Estimates for ideal, clean interfaces

## Zr5Si3(0001)/HfB2(0001) junction
ML-predicted r2SCAN+rVV10 results
work of separation W_sep: 4.7 J m-2

## SrSn(001)/Ag2O(110) junction
ML-predicted r2SCAN+rVV10 results
remark: this method failed a lab check: work of separation
work of separation W_sep: 2.6 J m-2

## Nb(110) on top of ZnGa2O4(001) (spinel type)
ML-predicted r2SCAN+rVV10 results
remark: this method failed a lab check: a work of adhesion's change between two substrates
work of separation W_sep: 1.9 J m-2

## CuS(0001)/Mo3B2(100) junction
ML-predicted r2SCAN+rVV10 results
work of separation W_sep: 4.3 J m-2